Surrogate-model predictions

Crystal; Case; Functional; Remark; E(+3/+1) − E_VBM [eV]
bixbyite In2O3; Cl atom at an interstitial site beside a C interstitial; surrogate HSE06; shallow levels aren't counted; 1.93